Estimates for ideal, clean interfaces

According to surrogate r2SCAN+rVV10, Cs₂PtCl₆(100) [Fm3̄m] grown on RbSmS₂(0001) [R3̄m] has a work of separation of 0.5 J/m². According to surrogate r2SCAN+rVV10, LaSb(100) [Fm3̄m] grown on LaCuO₃(101̄4) [R3̄c] has a work of separation of 2.1 J/m². According to surrogate r2SCAN+rVV10, LaH₂(110) [Fm3̄m] grown on CuAlSe₂(110) [I4̄2d] (remark: this method failed a lab check: work of separation) has a work of separation of 1.4 J/m². At the surrogate r2SCAN+rVV10 level, P63/mmc Ru(10-10) on F-43m ZnSe(100) (remark: this method failed a lab check: work of separation) shows a work of separation of 2.2 J/m². According to surrogate r2SCAN+rVV10, Ta₂Si(211) [I4/mcm] grown on PdCoO₂(0001) [R3̄m] has a work of separation of 5.7 J/m². At the surrogate r2SCAN+rVV10 level, Fm-3m PaAs(100) on Pm-3m YZn(100) shows a work of separation of 2 J/m². According to surrogate r2SCAN+rVV10, BaWO₄(001) [I4₁/a] grown on NaYS₂(101̄4) [R3̄m] has a work of separation of 0.9 J/m². According to surrogate r2SCAN+rVV10, PtSn(101̄0) [P6₃/mmc] grown on Cs₂HgO₂(001) [I4/mmm] (remark: this method failed a lab check: work of separation) has a work of separation of 0.4 J/m². At the surrogate r2SCAN+rVV10 level, Ni₃Sn₄(001) [C2/m] grown on CuScO₂(101̄0) [P6₃/mmc] (remark: this method failed a lab check: work of separation) shows a work of separation of 0.9 J/m². According to surrogate r2SCAN+rVV10, PtSi(100) [Pnma] grown on FePd(101) [P4/mmm] has a work of separation of 3.2 J/m². According to surrogate r2SCAN+rVV10, Mg(101̄1) [P6₃/mmc] grown on K₂Te(110) [Fm3̄m] (remark: this method failed a lab check: work of separation) has a work of separation of 0.5 J/m². At the surrogate r2SCAN+rVV10 level, Nb₂O₅(100) [C2/c] grown on KZnF₃(110) [Pm3̄m] shows a work of separation of 0.9 J/m².